Learned estimates of DFT results (not calculations):

CaMgSe2 in R3m | ML-DFT-r2SCAN | effective hole mass 0.88 m_e
Hf0.59Ti0.21Sr0.2O1.8 glass | ML-r2SCAN+rVV10 (remark: a learned potential made the glass) | modulus of elasticity in tension 114 GPa
CoAl(110) on N-ended Ti3AlN(111) (antiperovskite structure) | ML-r2SCAN+rVV10 (remark: this method failed a lab check) | interfacial work of separation 3.69 J/m²
tetragonal Ra4SrO5 in I4/m | ML-r2SCAN, averaged at 300 K, over all directions | average effective mass of holes 1.09 m_e
SrYAuTe3 in P21/m | ML-HSE06 with spin-orbit coupling where it matters, over all directions | effective mass of electrons 0.34 m_e
orthorhombic Hf2Zr2P in Pmmm, (122) surface plane | ML-DFT-r2SCAN | γ_surf 1.84 J/m²
monoclinic SrLaIrH6Te in P2/m | ML-DFT-r2SCAN (remark: without LO-TO splitting) | ω_max(Γ) 1984 cm-1
cubic YCu7O12 in Im-3 | ML-DFT-HSE06 | predicted bandgap energy 1.60 eV
P63/mmc Ho(10-10) on P4/nmm SnO(001) | ML-r2SCAN+rVV10 (remark: this method failed a lab check) | interfacial work of separation 1.22 J/m²
rhombohedral Sm3GaO6 in R-3, (21-31) surface plane | ML-r2SCAN+rVV10 | γ_surf 1.37 J/m²
triclinic CaZrTiO5 in P-1, Ti and Zr on each other's sites, charge: 0 | ML-DFT-r2SCAN | swap energy ΔE_swap for two nearby atoms 0.05 eV
Rh2P on Si(001), with segregated Ir | ML-DFT-r2SCAN | interface energy E_int 0.17 J/m²
film of V(110) on PbF2(111) | ML-r2SCAN+rVV10 (remark: this method failed a lab check) | interfacial work of separation 1.86 J/m²
monoclinic Ba2Zr3SiO10 in P2_1 | ML-DD-r2SCANH with spin-orbit coupling | predicted bandgap energy 6.64 eV
amorphous La54Si39Ti7 oxide | an ML model of a learned potential | mass density 4.82 g/cm^3
orthorhombic Cd2MgTe2Se in Imm2 | ML-DFT-HSE06 | predicted bandgap energy 2.00 eV